Surrogate-model predictions

formula, space group, case, theory, result
monoclinic HfO2, P21/c, F atom occupying an O site beside B in place of one Hf atom, ML-estimated HSE06, binding energy evaluated at the conduction band's bottom 1.22 eV
SiC, -, "Zr_Si + V_Si complex, q = -1, 4H", surrogate HSE06, migration barrier 4.08 eV
α-Al2O3, R-3c, complex of one Si atom in place of a host Al atom and the Sr-on-Al substitution at nearest-neighbour separation, surrogate HSE06, binding energy (positive if they attract) (Fermi level at the valence band's top) -0.23 eV